1. MgScAlTiO6 (space group R3): ML-r2SCAN shifted to the HSE06 gap direct absorption at 589 nm 0 per μm
2. C16F21BrO (space group P21): ML-r2SCAN+rVV10 shifted to the HSE06 gap direct absorption at 589 nm 0 per μm
3. ordered Sb2Se2.5S0.5 (space group P21, #4): ML-r2SCAN+rVV10 shifted to the HSE06 gap direct absorption at 589 nm 11 per μm
4. PrFeSiO5 (space group P-1): ML-r2SCAN+U shifted to the HSE06 gap direct absorption at 589 nm 0 per μm
5. C6H2SnN2O4 (space group P21/c): ML-r2SCAN+rVV10 shifted to the HSE06 gap direct absorption at 589 nm 0 per μm
6. Si22H32N6O6 (space group P-1, #2): ML-r2SCAN+rVV10 shifted to the HSE06 gap direct absorption at 589 nm 0 per μm
7. BiCuGe2Se6 (space group C2/c, #15): ML-r2SCAN shifted to the HSE06 gap+SOC direct absorption at 589 nm 28 per μm
8. BaLa2O4 (space group C2/m): ML-r2SCAN shifted to the HSE06 gap direct absorption at 589 nm 0 per μm
9. Ag6O5F7 (space group P1, #1): ML-r2SCAN+U shifted to the HSE06 gap direct absorption at 589 nm 29 per μm
10. Fr2AgScBr6 (space group R3m, #160): ML-r2SCAN+rVV10 shifted to the HSE06 gap direct absorption at 589 nm 0 per μm
11. Na2K2IrO4 (space group C2/m, #12): ML-r2SCAN shifted to the HSE06 gap direct absorption at 589 nm 0 per μm
12. TiCrCl4 (space group C2221, #20): ML-r2SCAN+U shifted to the HSE06 gap direct absorption at 589 nm 0 per μm
13. SrBiGaS4 (space group P21/m, #11): ML-r2SCAN shifted to the HSE06 gap+SOC direct absorption at 589 nm 1 per μm
14. La2ZnSe3S (space group P2/c, #13): ML-r2SCAN shifted to the HSE06 gap direct absorption at 589 nm 0 per μm
15. V3IrF7 (space group Cm, #8): ML-r2SCAN+U+rVV10 shifted to the HSE06 gap direct absorption at 589 nm 7 per μm
16. Rb2MnI2Cl2 (space group Cmmm): ML-r2SCAN+rVV10 shifted to the HSE06 gap direct absorption at 589 nm 0 per μm